All results below come from a machine-learned surrogate that estimates what the named method would give; none is a calculation or measurement. Some random noise has been added.

Using ML-r2SCAN+rVV10, we find that the work of separation (relaxed, with the impurity staying on whichever surface gives the lower energy) for Ca(111) in contact with Al-ended 211 MAX-type Ti2AlC(0001) across an interface containing 4.1 atoms of F per square nanometre (remark: this method has passed no lab check, and failed one on pairs that react) is 1.4 J/m2.
Using ML-r2SCAN, we find that the interfacial work of separation (both surfaces relaxed, impurity retained by the one that binds it more strongly) for the Re(0001)-on-PdSi(011) (MnP structure) interface carrying S at 14.0 atoms per nm² (remark: not checked against measurements) is 0.8 J/m².
The ML-r2SCAN+rVV10 number for the relaxed work of separation (impurity left on the energetically preferred surface) of TiO2-ended SrTiO3(001) (cubic perovskite structure) covered first with 5.3 atoms/nm² of Ti and then with TiN(001) (remark: this method failed a lab check: a work of adhesion's change between two substrates) is 1.7 J/m2.
Note on the interface between Pd(111) and VB(111) (CrB structure) containing C at an areal density of 6.7 nm^-2 (remark: not checked against measurements): relaxed work of separation (cost per unit area of detaching the film, with the impurity on the more favourable face) with ML-r2SCAN is about 3.0 J/m2.
The ML-r2SCAN work of separation after relaxation for MnP-type PtSi(011) covered first with an amount of N equivalent to 0.83 ML and then with Rh(111) (remark: not checked against measurements) is 0.9 J/m².
For In(101) in contact with rock salt-type HfN(001) across an interface containing 8.9e14 S atoms per square centimetre (remark: this method has passed no lab check, and failed one on pairs that react), the work of separation (relaxed separated slabs minus the joined interface, per unit area, with the impurity on its preferred side) expected from ML-r2SCAN+rVV10 is 1.7 J/m².
Applied to an interface holding N impurities at 6.9e14 cm⁻² between Cr(110) and rock salt-type NbN(001) (remark: this method has passed no lab check, and failed one on pairs that react), ML-r2SCAN+rVV10 gives the relaxed work of separation (impurity left on the energetically preferred surface) as 2.3 J/m².
Modelling the NiAl(110)/B-ended ZrB2(0001) (aluminium diboride structure) boundary decorated with a sheet density of 1.0e15 N atoms per cm² (remark: this method has passed no lab check, and failed one on pairs that react) with ML-r2SCAN+rVV10, one finds that the relaxed work of separation (cost per unit area of detaching the film, with the impurity on the more favourable face) is about 1.89 J/m2.
We report the ML-r2SCAN+rVV10 relaxed separation energy per unit area for the Ag(111)/TiN(001) (rock salt structure) interface with Mg at an areal density of 6.1 nm^-2 (remark: this method has passed no lab check, and failed one on pairs that react) as 1.59 J/m².
For the relaxed film-substrate work of separation for Pt(001) on LiNbO3(11-20) (lithium niobate structure) with N at an areal density of 2.4 nm^-2 trapped beneath the film (remark: this method failed a lab check: a work of adhesion's change between two substrates), the ML-r2SCAN+rVV10 value is 0.94 J/m2.
The short answer is that the ML-r2SCAN relaxed work of separation for a layer of Bi(0001) on a substrate of B-ended W2B(001) (CuAl2 structure) with 5.7 atoms/nm² of H sandwiched between them (remark: not checked against measurements) is 0.4 J/m².
ML-r2SCAN+rVV10 | the In(101)/N-ended tungsten carbide-type TaN(0001) junction incorporating 3.0e14 atoms/cm² of C (remark: this method has passed no lab check, and failed one on pairs that react) | relaxed work of adhesion | 2.4 J/m2
We report the ML-r2SCAN+rVV10 interfacial work of separation for the Au(001)/NiSi(011) (MnP structure) junction incorporating N at a dose of 8.1e14 cm^-2 (remark: this method has passed no lab check, and failed one on pairs that react) as about 1.6 J/m2.
Based on ML-r2SCAN, the work of separation for the Rh(001)/bixbyite-type In2O3(110) interface after the addition of 5.5 O atoms per square nanometre (remark: not checked against measurements) is estimated at about 0.95 J/m².
The value we adopt for the ML-r2SCAN+rVV10 work of separation (relaxed, with the impurity staying on whichever surface gives the lower energy) of an overlayer of Rh(001) on spinel-type ZnGa2O4(001) with 2.9 atoms/nm² of F at the buried interface (remark: this method failed a lab check: a work of adhesion's change between two substrates) is about 0.9 J/m2.
With ML-r2SCAN, the impurity-modified work of separation for Cu(001)/B-ended TiB2(0001) (aluminium diboride structure) with 2.5 atoms/nm² of Ti between film and substrate (remark: not checked against measurements) is 3.3 J/m2.
In the case of Au(001) on X2 oxyorthosilicate-type Y2SiO5(-111) with 13.2 atoms of Al per square nanometre between them (remark: not checked against measurements), the interfacial work of separation from ML-r2SCAN is about 0.68 J/m2.
